crystal; theory; Φ_Bn [eV]
thallium(0001) in contact with Mg-ended potassium magnesium fluoride (001) (cubic perovskite structure); ML-r2SCAN+rVV10 with HSE06 band edges; 4.08
ruthenium(0001) in contact with tin dioxide (110) (rutile structure); ML-r2SCAN+rVV10 with HSE06 band edges; 0.03
RuAl(110) on LiF(110) (rock salt structure); ML-r2SCAN+rVV10 with HSE06 band edges; 5.74
Y(0001) on ThO2(111) (fluorite structure); ML-r2SCAN+rVV10 with HSE06 band edges; 1.29
zinc(0001) in contact with titanium dioxide (110) (rutile structure); ML-r2SCAN+rVV10 with HSE06 band edges; 0.50
palladium(001) in contact with beryllium oxide (11−20) (wurtzite structure); ML-r2SCAN+rVV10 with HSE06 band edges; 5.65
Cu3Au(111) in contact with lead(II) oxide (001) (litharge structure); ML-r2SCAN+rVV10 with HSE06 band edges; 0.78
CuAu(101) in contact with lithium gallate (100) (β-NaFeO2 structure); ML-r2SCAN+rVV10 with HSE06 band edges; 2.14